Task: estimate the ML-r2SCAN with HSE06's shift result for non-crystalline In-Al-Si-O (cation ratio In:Al:Si = 43:41:16) (remark: a learned potential made the glass; this method failed a lab check).
Answer: predicted Tauc gap 3.44 eV

Task: estimate the ML model of a learned potential result for amorphous Mg57As37Sc6 oxide.
Answer: density 3.52 g/cm³

Q: What does ML-r2SCAN give for Hf3InN2 (No. 194)?
A: The phonon-limited resistivity at 300 K is 53 μΩ cm.

Q: What does ML-r2SCAN+U give for Zn2Ti3O8 (P63mc) (remark: without LO-TO splitting)?
A: The highest zone-center phonon frequency is 748 cm-1.

Task: estimate the ML-r2SCAN result for Pd3V2S8 (No. 55).
Answer: formation energy -0.68 eV/atom

Task: estimate the ML-r2SCAN+rVV10 with HSE06 band edges result for the SrCl2(111)/InGaP2(100) [zincblende (110)] interface.
Answer: valence offset (film less substrate) -3.14 eV

Task: estimate the ML-r2SCAN result for a stack with a mixed oxide of strontium (75%) and protactinium (25%) between amorphous SiO2 and amorphous HfO2 (remark: a learned potential made the glass; this method failed a lab check; the HfO2 is largely crystalline).
Answer: threshold shift -0.856 V

Task: estimate the ML-r2SCAN with HSE06 band edges result for the interface between CuGa2 and Ga2AsP(110) (remark: this method failed a lab check).
Answer: electron barrier 1.24 eV

Task: estimate the ML-r2SCAN result for TiNi7 (Fm-3m).
Answer: shear modulus 94 GPa

Q: What does ML-r2SCAN give for the (0 1 0) surface of reznitskyite (CaMgVO4F)?
A: The ionization energy is 7.10 eV.

Task: estimate the ML-r2SCAN+rVV10 result for a Cu(111) coating on Zr-terminated orthorhombic perovskite-structured CaZrO3(010) (remark: this method failed a lab check).
Answer: work of separation 1.18 J/m²

Q: What does ML-r2SCAN give for a stack with a mixed oxide of terbium (75%) and lanthanum (25%) between amorphous SiO2 and amorphous HfO2 (remark: a learned potential made the glass; this method failed a lab check; the HfO2 is largely crystalline)?
A: The threshold shift is -0.477 V.

Q: What does ML-r2SCAN give for Sc3Au2Sn3 (No. 189)?
A: The plasma frequency is 3.92 eV.

Task: estimate the ML-r2SCAN+rVV10 with HSE06 band edges result for monolayer WSe2 on Nb2CS2 (remark: this method failed a lab check).
Answer: electron barrier 1.85 eV

Task: estimate the ML-r2SCAN result for Cl dissolved in W at 550 K.
Answer: free energy of segregation to grain boundaries -2.81 eV

Q: What does ML-DD-RSH-CAM give for a Sn_Sr center in Sr2SnO4 (No. 91) (remark: further charges may be stable)?
A: The transition level above valence band (+1/0) is 4.14 eV.